Output of a DFT surrogate for real and hypothetical materials (not simulated directly):

With ML-r²SCAN+rVV10, we obtain for NiAl(110) on Ca-ended CaSnO3(010) (orthorhombic perovskite structure) (remark: this method failed a lab check) a work of separation W_sep of 1.1 J m⁻².
Calculations on Ir(001) on top of Li₂SiO₃(100) with ML-r²SCAN+rVV10 (remark: this method failed a lab check) yield a work of separation W_sep of 0.7 J m⁻².
Calculations on TiN(001) on top of LiAlO₂(100) with ML-r²SCAN+rVV10 (remark: this method failed a lab check) yield a work of separation W_sep of 0.7 J m⁻².
Calculations on Ru(0001) on top of RuO₂(110) with ML-r²SCAN+rVV10 (remark: this method failed a lab check) yield a work of separation W_sep of 2.6 J m⁻².
With ML-r²SCAN+rVV10, we obtain for AgMg(110) on top of Nb₂O₅(100) (remark: this method failed a lab check) a work of separation W_sep of 1.3 J m⁻².
Calculations on Au(111) on top of B-terminated ScB₂(11−21) with ML-r²SCAN+rVV10 (remark: this method failed a lab check) yield a work of separation W_sep of 2.8 J m⁻².
Calculations on Pb(001) on top of SrF₂(110) with ML-r²SCAN+rVV10 (remark: this method failed a lab check) yield a work of separation W_sep of 0.3 J m⁻².
With ML-r²SCAN+rVV10, we obtain for TiAl(101) on top of PbO(001) (remark: this method failed a lab check) a work of separation W_sep of 0.7 J m⁻².
With ML-r²SCAN+rVV10, we obtain for Nb(110) on PtSi(011) (MnP structure) (remark: this method failed a lab check) a work of separation W_sep of 3.7 J m⁻².
Calculations on Ti(0001) on top of Ca-terminated CaSnO₃(010) with ML-r²SCAN+rVV10 (remark: this method failed a lab check) yield a work of separation W_sep of 2.4 J m⁻².
With ML-r²SCAN+rVV10, we obtain for Sb(0001) on top of MoSi-terminated Mo₃Si(001) (remark: this method failed a lab check) a work of separation W_sep of 1.8 J m⁻².
With ML-r²SCAN+rVV10, we obtain for Mo(110) on top of IrO₂(101) (remark: this method failed a lab check) a work of separation W_sep of 4.6 J m⁻².